These calculated values have been blurred a little, so none is exact.

For the barrier height for electrons going from Al₀.₈₇₅Ga₀.₁₂₅As to Ge for the AlGaAs (Al fraction 0.875)–Ge heterointerface (substrate: Al₀.₈₇₅Ga₀.₁₂₅As(110)) (remark: this method failed a lab check: barrier for electrons), the approximate HSE06 + spin-orbit coupling value is -0.04 eV.
Result for the Zn₀.₅Mg₀.₅S₀.₀₆₂₅Se₀.₉₃₇₅–CdMgS (Cd fraction 0.3125) heterointerface (substrate: Cd₀.₃₁₂₅Mg₀.₆₈₇₅S(001)), approximate HSE06 + spin-orbit coupling level, barrier height for electrons going from Zn₀.₅Mg₀.₅S₀.₀₆₂₅Se₀.₉₃₇₅ to Cd₀.₃₁₂₅Mg₀.₆₈₇₅S: -0.32 eV.
The approximate HSE06 + spin-orbit coupling functional places the barrier height for electrons going from In₀.₈₁₂₅Al₀.₁₈₇₅As to AlAs₀.₅₆₂₅Sb₀.₄₃₇₅ for the InAlAs (In fraction 0.8125)–AlAsSb (Sb fraction 0.4375) heterointerface (substrate: InP(001)) at about 0.8 eV.
As for β-Al0.25Ga1.75O3/β-Al0.75In0.5Ga0.75O3 on β-Al0.25Ga1.75O3(001), the barrier height for electrons going from β-Al₀.₂₅Ga₁.₇₅O₃ to β-Al₀.₇₅In₀.₅Ga₀.₇₅O₃ with approximate dielectric-dependent hybrid + spin-orbit coupling comes out at about -0.40 eV.
